ML estimates.

Compound & Space group & Functional & Hole mass [m_e] \\
\hline
Rb2Bi8Te13 & C2/m & ML-r²SCAN+rVV10 & 0.62 \\
ordered Cs$_{0.5}$K$_{0.5}$Ag$_{2}$P & I-4m2, #119 & ML-r²SCAN+rVV10 & 0.62 \\
ZnLa$_{2}$O$_{4}$ & Pnma, #62 & ML-DFT-r2SCAN & 3.12 \\
Tl$_{2}$HgTcCl$_{8}$ & P-1, #2 & ML-r²SCAN+rVV10 & 3.7 \\